Estimates for ideal, clean interfaces

1. cubic CaSe (100) grown on rhombohedral CsICl₂ (112̄0): estimated r²SCAN+rVV10 work of separation 0.27 J m⁻²
2. rhombohedral KNdS₂ (0001) grown on trigonal Nd₂O₂Se (0001): estimated r²SCAN+rVV10 work of separation 0.36 J m⁻²
3. interface between CoAl (110) and quartz-type GeO₂ (0001): estimated r²SCAN+rVV10 (remark: this method failed a lab check: a work of adhesion's change between two substrates) work of separation 0.41 J m⁻²
4. cubic Mo₃Ge (100) grown on cubic LaRu₂ (100): estimated r²SCAN+rVV10 work of separation 4.2 J m⁻²
5. cubic NiSi₂ (111) grown on monoclinic Nb₂Se₃ (101̄): estimated r²SCAN+rVV10 work of separation 0.72 J m⁻²
6. hexagonal WN (101̄0) grown on monoclinic Ni₅Ge₃ (100): estimated r²SCAN+rVV10 work of separation 2.38 J m⁻²
7. orthorhombic PdGe (011) grown on hexagonal Re (101̄0): estimated r²SCAN+rVV10 work of separation 3.2 J m⁻²
8. interface between Pt₃Sn (111) and OsB₂ (210): estimated r²SCAN+rVV10 (remark: this method has passed no lab check, and failed one on pairs that react) work of separation 3.06 J m⁻²
9. tetragonal AlInAs₂ (100) [zincblende (110)] grown on cubic Mg₃P₂ (110): estimated r²SCAN+rVV10 work of separation 1.82 J m⁻²
10. hexagonal Ho (0001) grown on orthorhombic Sr₂PdO₃ (001): estimated r²SCAN+rVV10 (remark: this method failed a lab check: work of separation) work of separation 2.29 J m⁻²
11. hexagonal Co (101̄1) grown on cubic YNi₂ (100): estimated r²SCAN+rVV10 work of separation 3.46 J m⁻²
12. cubic Cr (110) grown on rhombohedral LaSb₅O₁₂ (101̄4): estimated r²SCAN+rVV10 (remark: this method failed a lab check: work of separation) work of separation 3.58 J m⁻²